Approximate values from a learned model (not calculations)

When Rb2SeCl4 (P4/mmm) is calculated with ML-r2SCAN, the formation enthalpy is -1.47 eV atom⁻¹.
When the (10-2) surface of monoclinic CaHfSi2O7 (P2_1/c) (from the bulk band edges) is calculated with ML-r2SCAN, the ionisation energy is 7.71 eV.